Ba3Sn2 (P4_32_12, #96), point defect Sb_Sn
functional: ML-HSE
remark: further charges may be stable
(1+/0) charge transition level above the VBM: 0.66 eV

Ra2SiO4(001) slab (C2/m, #12), from the bulk band edges
functional: ML-r²SCAN
ionization potential: 4.46 eV